Crystal; Space group; Case; Theory; Formation enthalpy [eV]
KBa3Ce3PaAs8; R-3m; neutral Pa vacancy, Pa-rich; ML-r2SCAN meta-GGA; 6.32
beryllium sulphide (BeS); F4̄3m, cubic; V_Be× defect, Be-rich regime; ML-r2SCAN meta-GGA; 5.37
Mn₆ZrGe₄; R3̄m, rhombohedral; V_Ge× defect, Ge-rich regime; ML-r2SCAN meta-GGA; 2.08
Y2Ir2O7; P3121; neutral O vacancy, O-rich; ML-r2SCAN meta-GGA; 3.39
Al₂GaBO₆; Pna2₁, orthorhombic; V_O× defect, O-rich regime; ML-r2SCAN meta-GGA; 5.80
WBi₂O₇; Cc, monoclinic; V_O× defect, O-rich regime; ML-r²SCAN+rVV10; 0.80
MnCr₁₂N₇; R3̄, rhombohedral; V_N× defect, N-rich regime; ML-r2SCAN meta-GGA; 1.62
SnZr₃O₈; P4̄3m, cubic; V_Zr× defect, Zr-rich regime; ML-r2SCAN meta-GGA; 15.73
MgAs2O6; P63/mcm; neutral O vacancy, O-rich; ML-r2SCAN meta-GGA; 3.91
Ni₂GaAl₄ScGe₂; Pmmm, orthorhombic; V_Ni× defect, Ni-rich regime; ML-r2SCAN meta-GGA; 2.07
Zr₅Si₃Se; P6₃/mcm, hexagonal; V_Zr× defect, Zr-rich regime; ML-r2SCAN meta-GGA; 2.75
Au₃SbS₄; I4̄2m, tetragonal; V_Au× defect, Au-rich regime; ML-r2SCAN meta-GGA; 0.11
InCu₅Te₄; P1̄, triclinic; V_Te× defect, Te-rich regime; ML-r²SCAN+rVV10; 1.87
Na₂HgTe; R3̄m, rhombohedral; V_Hg× defect, Hg-rich regime; ML-r²SCAN+rVV10; 0.78
Ni₄Sr₃B₄; Immm, orthorhombic; V_Sr× defect, Sr-rich regime; ML-r2SCAN meta-GGA; 1.98
KGa3Br8; C2/m; neutral Br vacancy, Br-rich; ML-r²SCAN+rVV10; 2.17
Na2KHoF6; P21/c; neutral K vacancy, K-rich; ML-r2SCAN meta-GGA; 7.60
Zr₅Hf₃O₁₅; P1, triclinic; V_O× defect, O-rich regime; ML-r2SCAN meta-GGA; 6.12
Mn₂TlSe₂; C2, monoclinic; V_Se× defect, Se-rich regime; ML-r2SCAN meta-GGA; 3.24
Na2CaI4; Cmmm; neutral I vacancy, I-rich; ML-r²SCAN+rVV10; 3.77
ZnMoN2; P63mc; neutral N vacancy, N-rich; ML-r2SCAN meta-GGA; 2.60
Co₄Mn₂B₃; I4/mcm, tetragonal; V_Mn× defect, Mn-rich regime; ML-r2SCAN meta-GGA; 2.09
SnCrBeF₆; P1, triclinic; V_Sn× defect, Sn-rich regime; ML-r²SCAN+U; 2.02
ZnNa₂SiTeSe₃; P1, triclinic; V_Na× defect, Na-rich regime; ML-r²SCAN+rVV10; 2.70
Ru₆TaTi₅; P3̄, trigonal; V_Ru× defect, Ru-rich regime; ML-r2SCAN meta-GGA; 2.50
Fe₉VMnMg₆O₂₀; Fm3̄m, cubic; v_O× defect, O-rich regime; ML-r2SCAN meta-GGA; 4.86
Sn₂PdLa₈; C2/m, monoclinic; V_La× defect, La-rich regime; ML-r2SCAN meta-GGA; 0.91
Ni₂Cu₂Mn₂C₃; P3̄1m, trigonal; V_Cu× defect, Cu-rich regime; ML-r2SCAN meta-GGA; 0.55
CaSc₄O; C2/c, monoclinic; V_O× defect, O-rich regime; ML-r2SCAN meta-GGA; 6.47
C₇H₆CuN₅; P2₁, monoclinic; V_N× defect, N-rich regime; ML-r²SCAN+rVV10; 1.72
Sc3FeGa5; Amm2; neutral Fe vacancy, Fe-rich; ML-r2SCAN meta-GGA; 0.71
Co₂Ti₁₁YCaN₂₂; Pbcm, orthorhombic; V_Co× defect, Co-rich regime; ML-r2SCAN meta-GGA; 1.26